Surrogate-model predictions

Calculations on ScAlO3(001) [Pnma] with a LuRh2(110) [Fd-3m] overlayer with ML-predicted r2SCAN+rVV10 (remark: this method failed a lab check: work of separation) yield an interfacial work of separation of 2 J/m2.